Predictions of a model fitted to DFT for materials that may not exist

* Pm-3m ZrIr3 (110) contact on P-43m Cu3NbS4 (110), fit 2: ML-r²SCAN+rVV10 with HSE06 band edges (remark: this method failed a lab check) n-type SBH 1.05 eV
* Fm-3m Ca (100) contact on C2/m Ga2O3 (100), fit 2: ML-r²SCAN+rVV10 with HSE06 band edges (remark: this method failed a lab check) n-type SBH -0.13 eV
* I4/mmm NbGa3 (101) contact on P-3m1 Nd2O2Se (01-11): ML-r²SCAN+rVV10 with HSE06 band edges (remark: this method failed a lab check; 4f levels left out) n-type SBH 1.03 eV
* P2_13 CoSi (111) contact on Pnnm RuAs2 (001): ML-r²SCAN+rVV10 with HSE06 band edges (remark: this method failed a lab check) n-type SBH 0.54 eV
* P63/mmc Ho(10-10) on P63mc AlN(10-10): ML-r²SCAN+rVV10 with HSE06 band edges (remark: this method failed a lab check; 4f levels left out) n-type SBH 2.36 eV
* Pnma IrSi (101) contact on P-4m2 AlGaAs2 (100) [zincblende (110)], fit 2: ML-r²SCAN+rVV10 with HSE06 band edges (remark: this method failed a lab check) n-type SBH 0.96 eV
* Pnma Ru2Si (100) contact on P-6c2 BaTiSi3O9 (0001): ML-r²SCAN+rVV10 with HSE06 band edges (remark: this method failed a lab check) n-type SBH 1.76 eV
* I4/mcm CuAl2 (211) contact on R-3m Bi2Se3 (0001): ML-r²SCAN+rVV10 with HSE06 band edges (remark: this method failed a lab check) n-type SBH -0.84 eV
* P-6m2 WC (10-10) contact on I4/mcm SrS2 (001): ML-r²SCAN+rVV10 with HSE06 band edges (remark: this method failed a lab check) n-type SBH 1.72 eV
* Pm-3m YPd3 (110) contact on Pnma Tl2BeF4 (001): ML-r²SCAN+rVV10 with HSE06 band edges (remark: this method failed a lab check) n-type SBH 1.55 eV
* R-3m MoB2 (10-14) contact on P4_2/m PdS (110): ML-r²SCAN+rVV10 with HSE06 band edges (remark: this method failed a lab check) n-type SBH -0.09 eV
* R-3m HgIn(11-20) on F-43m CdSe(110): ML-r²SCAN+rVV10 with HSE06 band edges (remark: this method failed a lab check) n-type SBH 0.04 eV